Estimates, from a fitted model

ML-estimated band gap [eV]:
KNdH2S2O9 7.14
In0.16Ga0.84N 2.75
Tl2Cu4Se3 0.76
GaV(SO4)2 2.77
KYHgSe3 2.41
RbLaZn2S3Br2 3.69
F-43m Al7GaP8 2.46
CdCu2GeSe1.79S2.21 1.71